Estimates for ideal, clean interfaces

At the ML-r2SCAN+rVV10 level, Ni3Sn4(20-1) on top of SrF2(111) (remark: this method failed a lab check: work of separation) shows a work of separation (WoS) of 0.37 J/m2.
According to ML-r2SCAN+rVV10, PrMg(100) on top of Cu3TaSe4(110) (remark: this method failed a lab check: work of separation) has a work of separation (WoS) of 2.07 J/m2.
According to ML-r2SCAN+rVV10, Ni(001) on BaO(001) (rock salt structure) (remark: this method failed a lab check: a work of adhesion's change between two substrates) has an interfacial cleavage energy of 1.13 J/m2.
According to ML-r2SCAN+rVV10, Im-3m W(100) on P-3m1 MgBr2(0001) (remark: this method failed a lab check: work of separation) has a work of separation (WoS) of 0.61 J/m2.
At the ML-r2SCAN+rVV10 level, ZnAl2O4(110) on top of ZnGeAs2(110) shows a work of separation (WoS) of 1.06 J/m2.
At the ML-r2SCAN+rVV10 level, RuO2(101) on top of Cu2WS4(001) (remark: this method failed a lab check: work of separation) shows a work of separation (WoS) of 0.34 J/m2.
At the ML-r2SCAN+rVV10 level, RbI(110) on top of Sr3BiN(110) shows a work of separation (WoS) of 0.57 J/m2.
At the ML-r2SCAN+rVV10 level, Os(0001)/Al-terminated aluminium diboride-structured AlB2(0001) (remark: this method has passed no lab check, and failed one on pairs that react) shows an interfacial cleavage energy of 4.27 J/m2.
At the ML-r2SCAN+rVV10 level, YP(100) on top of hexagonal C(0001) shows a work of separation (WoS) of 0.38 J/m2.
According to ML-r2SCAN+rVV10, ZnSnP2(110) on top of YScO3(100) has a work of separation (WoS) of 1.29 J/m2.
According to ML-r2SCAN+rVV10, PtGe2(010) on top of TaN(10-10) [P-62m] has a work of separation (WoS) of 2.67 J/m2.
According to ML-r2SCAN+rVV10, Al3Sc(111)/lithium niobate-structured LiTaO3(11−20) (remark: this method failed a lab check: a work of adhesion's change between two substrates) has an interfacial cleavage energy of 1.54 J/m2.
According to ML-r2SCAN+rVV10, Pbam Ru5Si3(010) on P4/nmm NdOCl(001) (remark: this method failed a lab check: work of separation) has a work of separation (WoS) of 0.59 J/m2.
According to ML-r2SCAN+rVV10, Nb(100) on top of TmTl(110) has a work of separation (WoS) of 2.71 J/m2.
At the ML-r2SCAN+rVV10 level, Fm-3m TiN(100) on I4/mmm In(001) shows a work of separation (WoS) of 0.9 J/m2.
According to ML-r2SCAN+rVV10, I-42d MgSiAs2(100) on Pna21 CdP2(110) has a work of separation (WoS) of 1.39 J/m2.
According to ML-r2SCAN+rVV10, Gd2BiO2(103) on top of KLaO2(10-14) (remark: this method failed a lab check: work of separation) has a work of separation (WoS) of 0.92 J/m2.
According to ML-r2SCAN+rVV10, Y2C3(100) on top of CsPbCl3(100) (remark: this method failed a lab check: work of separation) has a work of separation (WoS) of 1.39 J/m2.
According to ML-r2SCAN+rVV10, AlB2(0001) on top of InGaSb2(001) [zincblende (100)] (remark: this method failed a lab check: work of separation) has a work of separation (WoS) of 1.04 J/m2.
At the ML-r2SCAN+rVV10 level, Li(110)/X2 oxyorthosilicate-structured Y2SiO5(001) (remark: this method failed a lab check: a work of adhesion's change between two substrates) shows an interfacial cleavage energy of 1.33 J/m2.
At the ML-r2SCAN+rVV10 level, Fd-3m PrMg2(110) on R-3m CuGaO2(01-12) (remark: this method failed a lab check: work of separation) shows a work of separation (WoS) of 2 J/m2.
At the ML-r2SCAN+rVV10 level, Si3Ge(110) [diamond structure (100)] on top of As2Te3(001) shows a work of separation (WoS) of 1.26 J/m2.
According to ML-r2SCAN+rVV10, Nb3Se4(10-10) on top of Ba3MgNb2O9(11-20) (remark: this method failed a lab check: work of separation) has a work of separation (WoS) of 1.46 J/m2.
According to ML-r2SCAN+rVV10, P6/mmm SrPd5(10-10) on P63/mmc Pt2Si3(0001) has a work of separation (WoS) of 3.94 J/m2.